Estimated by a model fitted to DFT

Compound & Functional & Work of interfacial separation [J m⁻²] \\
\hline
Cmcm YSi(001)/Fm-3m Ir(111) interface & ML-estimated r²SCAN+rVV10 & 3.8 \\